Machine-learning estimates, not calculations

Formula, Method, Remark, Work of separation (WoS) [J/m2]
BaAgSb (0001) (P63/mmc) on a LaOS (111) (Cmce) substrate, ML-predicted r2SCAN+rVV10, -, 0.93
ZrTe (10-10) (P-6m2) on a MgO2H2 (0001) (P-3m1) substrate, ML-predicted r2SCAN+rVV10, this method failed a lab check: work of separation, 0.29
CuAl2 (110) (I4/mcm) on a SrMg2N2 (0001) (P-3m1) substrate, ML-predicted r2SCAN+rVV10, this method failed a lab check: work of separation, 1.62
VH2 (110) (Fm-3m) on a SrS (100) (Fm-3m) substrate, ML-predicted r2SCAN+rVV10, this method failed a lab check: work of separation, 1.11